Machine-learning estimates for possibly hypothetical materials (not calculations):

We ran ML-r2SCAN+U shifted to the HSE06 gap on LaCrSeO6 [P-31c, trigonal] and found that its Δn(589 nm) is 0.075.

We ran ML-GW (G0W0@r2SCAN) on CsCeMnO3 [Cmcm, orthorhombic] and found that its estimated direct gap E_g^dir is 1.88 eV.

When Sr3Cu4Ge4 [Immm, orthorhombic] is calculated with ML-r²SCAN, the ε″(633 nm) is 10.1.

We ran ML-r²SCAN on Sr16Cu5Sn35Ge8 [Pmma, orthorhombic] and found that its single-crystal elastic constant C13 is 29 GPa.